Predictions of a model fitted to DFT for possibly hypothetical materials

We ran ML-r²SCAN+rVV10 on HgMgGa4Se8 (C2) (at 300 K) and found that its frequency below which heat is carried (50%) is 26.6 cm-1.
When Ba3GdZr18PO43 (P4bm) (at 300 K) is calculated with ML-r²SCAN, the frequency below which heat is carried (50%) is 58.3 cm-1.
We ran ML-r²SCAN on Ba3Ge6O12Cl2 (P-3) (at 300 K) and found that its frequency below which heat is carried (50%) is 42.8 cm-1.
We ran ML-r²SCAN+rVV10 on tetragonal Li2Cu2ZrSe4 (I-42m, #121) (300 K) and found that its frequency below which heat is carried (50%) is 33.0 cm-1.
When RbLuO2 (R-3m) (at 300 K) is calculated with ML-r²SCAN, the frequency below which heat is carried (50%) is 84.2 cm-1.
When normal spinel MnGa2O4 (300 K) is calculated with ML-r²SCAN+U, the frequency below which heat is carried (50%) is 68.0 cm-1.
We ran ML-r²SCAN on tetragonal MgZnSi2As4 (I-4, #82) (300 K) and found that its frequency below which heat is carried (50%) is 46.0 cm-1.
When triclinic Ba2Cr3O8 (P-1, #2) (300 K) is calculated with ML-r²SCAN+U, the frequency below which heat is carried (50%) is 54.9 cm-1.
We ran ML-r²SCAN+rVV10 on tetragonal CsRb6Br5Cl2 (P4/mmm, #123) (300 K) and found that its frequency below which heat is carried (50%) is 28.1 cm-1.
When cubic Fe2Pb2O7 (Fd-3m, #227) (300 K) is calculated with ML-r²SCAN+U, the frequency below which heat is carried (50%) is 47.8 cm-1.
We ran ML-r²SCAN on orthorhombic NbP2S6 (Fdd2, #43) (300 K) and found that its frequency below which heat is carried (50%) is 32.9 cm-1.
We ran ML-r²SCAN+U on monoclinic PdWO3 (P21/c, #14) (300 K) and found that its frequency below which heat is carried (50%) is 59.7 cm-1.
We ran ML-r²SCAN+rVV10 on triclinic MnGa8Hg2SbSe16 (P-1, #2) (300 K) and found that its frequency below which heat is carried (50%) is 23.6 cm-1.
When orthorhombic Rb3SeS2 (Immm, #71) (300 K) is calculated with ML-r²SCAN+rVV10, the frequency below which heat is carried (50%) is 30.2 cm-1.
When cubic CdO2 (Pa-3, #205) (300 K) is calculated with ML-r²SCAN, the frequency below which heat is carried (50%) is 55.5 cm-1.
We ran ML-r²SCAN+rVV10 on PrTeBr (P4/nmm) (at 300 K) and found that its frequency below which heat is carried (50%) is 63.1 cm-1.
We ran ML-r²SCAN+rVV10 on monoclinic YBiSe3 (P21/m, #11) (300 K) and found that its frequency below which heat is carried (50%) is 26.6 cm-1.
When monoclinic Sr7CaIn16F48 (P21/c, #14) (300 K) is calculated with ML-r²SCAN+U, the frequency below which heat is carried (50%) is 32.5 cm-1.
We ran ML-r²SCAN on Ca2O(PO4) (P-1) (at 300 K) and found that its frequency below which heat is carried (50%) is 70.8 cm-1.
We ran ML-r²SCAN on orthorhombic BF3 (Pnma, #62) (300 K) and found that its frequency below which heat is carried (50%) is 82.0 cm-1.
When trigonal Hg3As2S6 (P-3, #147) (300 K) is calculated with ML-r²SCAN+rVV10, the frequency below which heat is carried (50%) is 20.2 cm-1.
We ran ML-r²SCAN+U on monoclinic Li2Mn3CuSn4O16 (P2/m, #10) (300 K) and found that its frequency below which heat is carried (50%) is 66.2 cm-1.
When monoclinic Sr6BeGa2As2O7 (Cm, #8) (300 K) is calculated with ML-r²SCAN, the frequency below which heat is carried (50%) is 51.6 cm-1.
We ran ML-r²SCAN+rVV10 on rhombohedral MgZr2SnSe6 (R3, #146) (300 K) and found that its frequency below which heat is carried (50%) is 29.7 cm-1.
We ran ML-r²SCAN on Sr8Sn7TeO24 (P63mc) (at 300 K) and found that its frequency below which heat is carried (50%) is 49.6 cm-1.
We ran ML-r²SCAN on monoclinic La2O2(O2) (C2/m, #12) (300 K) and found that its frequency below which heat is carried (50%) is 67.8 cm-1.
We ran ML-r²SCAN on YSc3(BiO3)4 (P-1) (at 300 K) and found that its frequency below which heat is carried (50%) is 40.8 cm-1.
When tetragonal CaZnSi2As4 (I-4, #82) (300 K) is calculated with ML-r²SCAN, the frequency below which heat is carried (50%) is 47.9 cm-1.
When CsPrO2 (R-3m) (at 300 K) is calculated with ML-r²SCAN, the frequency below which heat is carried (50%) is 74.5 cm-1.
When monoclinic Eu4Fe3BiSe4O24 (P21, #4) (300 K) is calculated with ML-r²SCAN+U, the frequency below which heat is carried (50%) is 43.0 cm-1.
We ran ML-r²SCAN on orthorhombic ZnSeO4 (Cmcm, #63) (300 K) and found that its frequency below which heat is carried (50%) is 65.3 cm-1.
We ran ML-r²SCAN+U on NiGeRuO5 (I-4m2) (at 300 K) and found that its frequency below which heat is carried (50%) is 76.3 cm-1.